Learned estimates of DFT results (not simulated directly).

Within ML-r²SCAN, Ca₂Ni₃Sr [Imm2, no. 44] is found to have a daylight transmittance of a 10 nm film of 34.3 %. InGaSn₂Mo₂P₃ [Cm, no. 8] was studied in ML-r²SCAN+rVV10, where its daylight transmittance of a 10 nm film equals 20.4 %. Hf₂Zr₂HgGe₆Pt [Fmmm, no. 69] was studied in ML-r²SCAN, where its daylight transmittance of a 10 nm film equals 18.3 %. Ga3Ni [Pm-3n] was studied in ML-r²SCAN, where its daylight transmittance of a 10 nm film equals 12.4 %. Within ML-r²SCAN, Mg2ScW4 [Immm] is found to have a daylight transmittance of a 10 nm film of 19.8 %. Within ML-r²SCAN, SrPdMgGe2 [I-4m2] is found to have a daylight transmittance of a 10 nm film of 33.9 %. Within ML-r²SCAN, GaZn₅ [Pca2₁, no. 29] is found to have a daylight transmittance of a 10 nm film of 7.17 %. Within ML-r²SCAN, MgZr₂Al₆ [P6/mmm, no. 191] is found to have a daylight transmittance of a 10 nm film of 18.5 %. Within ML-r²SCAN+rVV10, BaSrBi₂N₂ [Pm, no. 6] is found to have a daylight transmittance of a 10 nm film of 67.9 %. Within ML-r²SCAN, La₂Al₂Ga₁₆Cu₃ [Pm, no. 6] is found to have a daylight transmittance of a 10 nm film of 12.2 %. Cu2RhGe [P4/mmm] was studied in ML-r²SCAN, where its daylight transmittance of a 10 nm film equals 26.3 %. Zn2InFe14Au5 [Pmn21] was studied in ML-r²SCAN, where its daylight transmittance of a 10 nm film equals 25.4 %. ScZrIr [Pnma, no. 62] was studied in ML-r²SCAN, where its daylight transmittance of a 10 nm film equals 28.9 %. Within ML-r²SCAN, Ti₃WSc₂B₄ [Amm2, no. 38] is found to have a daylight transmittance of a 10 nm film of 26.1 %. Sc₃Co₂Rh [P4/mmm, no. 123] was studied in ML-r²SCAN, where its daylight transmittance of a 10 nm film equals 29.7 %. Within ML-r²SCAN, La₂Rh [Pnma, no. 62] is found to have a daylight transmittance of a 10 nm film of 27.8 %. Cu₂PdAg [P4/mmm, no. 123] was studied in ML-r²SCAN, where its daylight transmittance of a 10 nm film equals 30.5 %. LaNiAl [P6̄2m, no. 189] was studied in ML-r²SCAN, where its daylight transmittance of a 10 nm film equals 19.5 %. Within ML-r²SCAN, MgTaNi₂ [Pmm2, no. 25] is found to have a daylight transmittance of a 10 nm film of 24.9 %. Within ML-r²SCAN, Zr₇NbZnSbS [Pnma, no. 62] is found to have a daylight transmittance of a 10 nm film of 22.0 %. Within ML-r²SCAN, Mg₂Ir₃Si [R3̄m, no. 166] is found to have a daylight transmittance of a 10 nm film of 20.6 %. Ba2Mg4MnNiIrRu3 [R3m] was studied in ML-r²SCAN, where its daylight transmittance of a 10 nm film equals 27.0 %. RuPdNi [P4/nmm, no. 129] was studied in ML-r²SCAN, where its daylight transmittance of a 10 nm film equals 12.4 %. La₂Mg₇Al₇Rh₂ [P4̄m2, no. 115] was studied in ML-r²SCAN, where its daylight transmittance of a 10 nm film equals 21.8 %. VRuRh₄ [Cmmm, no. 65] was studied in ML-r²SCAN, where its daylight transmittance of a 10 nm film equals 7.57 %. Within ML-r²SCAN+rVV10, Y₄SnSb₂S [P2/m, no. 10] is found to have a daylight transmittance of a 10 nm film of 38.7 %. IrP [Pca21] was studied in ML-r²SCAN, where its daylight transmittance of a 10 nm film equals 26.2 %. Au₂Sc₂O [P4/mmm, no. 123] was studied in ML-r²SCAN, where its daylight transmittance of a 10 nm film equals 39.6 %. Sc₃RhZn₈ [R3m, no. 160] was studied in ML-r²SCAN, where its daylight transmittance of a 10 nm film equals 25.7 %. Within ML-r²SCAN, Lu₁₄Ga₅Ge₃₅Ru₂ [Pmmm, no. 47] is found to have a daylight transmittance of a 10 nm film of 18.3 %. Within ML-r²SCAN, CaW₄Pt [F4̄3m, no. 216] is found to have a daylight transmittance of a 10 nm film of 15.2 %. ordered Ca₀.₂Sr₀.₈Pd [Pnnm, no. 58] was studied in ML-r²SCAN, where its daylight transmittance of a 10 nm film equals 43.9 %.